Estimates, from a fitted model

# ML-estimated band gap [eV]; ML-estimated formation enthalpy [eV/atom]; ML-estimated Young's modulus [GPa]; ML-estimated highest zone-centre phonon frequency [cm⁻¹]; ML-estimated thermal conductivity [W/mK]
As0.8P0.2 is 0.36 0.00 60 365 4.69
NaCuSnSe3 is 1.23 -0.61 34.3 246 0.74
NaSc0.5Bi0.5Te2 is 0.61 -0.9 44.5 207 0.66
EuC2(SeN)2 is 2.99 -0.40 30.9 1845 2.34
BiSnFeS4 [P21] is 0.85 -0.49 55 349 1.00
ZnS0.68O0.32 is 3.03 -1.3 97 476 6.6
Ba2CdV2O8 is 3.29 -2.7 87 892 1.74
Be0.29Hg0.71Se is 0.93 -0.40 54 500 0.75
Ba4Te7 is 1.33 -1.5 39.8 159 1.11
As3O7 is 4.03 -1.4 145 1026 10.9
Cd0.5Zn0.3S0.7Se0.5 is 2.06 -0.61 52 351 1.25
Mg0.6Zn0.4O is 5.32 -2.6 248 589 6.8
Li0.7TaCu0.3S3 is 0.94 -1.1 69 455 1.37
EuTiClO3 is 2.76 -3.2 116 744 3.31
Ag2ZnGeS4 is 2.54 -0.49 56 395 0.74
CaYAgTe3 is 1.46 -1.3 51 180 0.92